A fitted model's guesses (not calculations)

When Ca3Mg2Sn4 in C2/m is calculated with ML-r2SCAN+rVV10, the reflectivity (550 nm) is 52.4 %.
When Ca12AgZn6 in Im-3 is calculated with ML-r²SCAN, the reflectivity (550 nm) is 70.7 %.
We ran ML-r²SCAN on Cr5ZnSb3 in P63/mcm, no. 193 and found that its reflectivity (550 nm) is 46.4 %.
We ran ML-r²SCAN on Cu14HfAl in Amm2, no. 38 and found that its reflectivity (550 nm) is 64.8 %.
We ran ML-r²SCAN on Ti2InNi9 in P3m1, no. 156 and found that its reflectivity (550 nm) is 63.8 %.
When YPdZnGa2 in I-4m2, no. 119 is calculated with ML-r²SCAN, the reflectivity (550 nm) is 48.3 %.
We ran ML-r²SCAN on DyAlGa2Cu3Ag in P4/mmm and found that its reflectivity (550 nm) is 51.8 %.
When Pt5Pd in P2/c, no. 13 is calculated with ML-r²SCAN, the reflectivity (550 nm) is 76.7 %.
We ran ML-r²SCAN on Sr2AlZn3 in P-3m1 and found that its reflectivity (550 nm) is 61.0 %.
We ran ML-r²SCAN on MgCr7Ir4Rh4 in Pmmn, no. 59 and found that its reflectivity (550 nm) is 62.0 %.
We ran ML-r²SCAN on TaNbGa4 in F-43m and found that its reflectivity (550 nm) is 51.6 %.
When Ni4Zn3Au in Pmma, no. 51 is calculated with ML-r²SCAN, the reflectivity (550 nm) is 56.3 %.
We ran ML-r²SCAN on LaC10 in Im-3, no. 204 and found that its reflectivity (550 nm) is 39.0 %.
When YAl6Zn in Amm2, no. 38 is calculated with ML-r²SCAN, the reflectivity (550 nm) is 73.4 %.
When SrCa3MgSn2 in R3m, no. 160 is calculated with ML-r²SCAN, the reflectivity (550 nm) is 49.5 %.
When Si5Mg4Co in P4/mmm, no. 123 is calculated with ML-r²SCAN, the reflectivity (550 nm) is 55.1 %.
When Mn2Co2Au2InAl in P-4m2, no. 115 is calculated with ML-r²SCAN, the reflectivity (550 nm) is 49.0 %.
When CaCuZnGe2 in I-4m2, no. 119 is calculated with ML-r²SCAN, the reflectivity (550 nm) is 44.5 %.
We ran ML-r²SCAN on Nd4NiGa18 in I4/mmm and found that its reflectivity (550 nm) is 62.0 %.
We ran ML-r²SCAN on Mg4NiAl12 in Im-3m, no. 229 and found that its reflectivity (550 nm) is 78.5 %.
We ran ML-r²SCAN on Sc3Pd2Ga3 in P-62m, no. 189 and found that its reflectivity (550 nm) is 56.9 %.
When Ba2Cu3 in P4/mmm, no. 123 is calculated with ML-r²SCAN, the reflectivity (550 nm) is 48.2 %.
When Sr2Ir2Si in C2/c, no. 15 is calculated with ML-r²SCAN, the reflectivity (550 nm) is 43.8 %.
When Ta4FeO2 in Cmcm, no. 63 is calculated with ML-r²SCAN, the reflectivity (550 nm) is 53.1 %.
We ran ML-r²SCAN on Nb3Cr8Ti in R3m and found that its reflectivity (550 nm) is 65.5 %.
When La2Ni4ZnSi3 in P-4m2 is calculated with ML-r²SCAN, the reflectivity (550 nm) is 49.4 %.
We ran ML-r²SCAN on Zr7Ni4Sn8Ge3 in Amm2 and found that its reflectivity (550 nm) is 52.5 %.
We ran ML-r²SCAN on In5Mn in P4/mmm and found that its reflectivity (550 nm) is 80.1 %.
We ran ML-r²SCAN on Ir3Ti13 in Amm2, no. 38 and found that its reflectivity (550 nm) is 56.3 %.
We ran ML-r²SCAN on La2Rh2O7 in Fd-3m, no. 227 and found that its reflectivity (550 nm) is 23.2 %.
We ran ML-r²SCAN on SmHfGa2 in Pnma and found that its reflectivity (550 nm) is 45.2 %.
When Ni15Sn4Ge2 in Cm, no. 8 is calculated with ML-r²SCAN, the reflectivity (550 nm) is 54.9 %.